Predictions of a model fitted to DFT for known or invented materials

Calculations on the Mn-Pt-Be compound MnPtBe$_2$ [Fm$\bar{3}$m] with ML-r²SCAN yield a formation energy from the elements of -0.5 eV per atom. Calculations on C$_9$Hf$_3$SbTlZr$_7$ [P$\bar{6}$m2] with ML-r²SCAN yield a formation energy from the elements of -0.9 eV per atom. With ML-r²SCAN, we obtain for hafnium zirconium zinc nitride (Hf$_2$ZrZnN) [I4$_1$/amd] a formation energy from the elements of -0.9 eV per atom. Calculations on Ti5Ga2P2 [Cmce] with ML-r²SCAN yield a formation energy from the elements of -0.9 eV per atom.